Surrogate-model predictions

V5Si3 (100) on top of Ag2O (100) / estimated r2SCAN+rVV10 (remark: this method failed a lab check: work of separation) / work of separation per unit area: 5.04 J m-2
V2AlC (0001) on top of Si2CN4 (100) / estimated r2SCAN+rVV10 (remark: this method failed a lab check: work of separation) / work of separation per unit area: 2.97 J m-2
V8N (100) on top of Nb (110) / estimated r2SCAN+rVV10 / work of separation per unit area: 4.94 J m-2
Fm-3m Co(110) on Pbcn MgNb2O6(010) / estimated r2SCAN+rVV10 (remark: this method failed a lab check: work of separation) / work of separation per unit area: 1.58 J m-2